Li₆Y₂LaBa₃O₁₄ (Fmm2) by ML-DFT-r2SCAN -> predicted band gap 0.00 eV
Mo₂WMgSe₆ (C2/c) by ML-r2SCAN+rVV10 -> predicted band gap 0.74 eV
FeCeGe₂ (P-1) by ML-r2SCAN+rVV10 -> predicted band gap 0.00 eV
CrVTh₂P₂ (P-1) by ML-DFT-r2SCAN -> predicted band gap 0.00 eV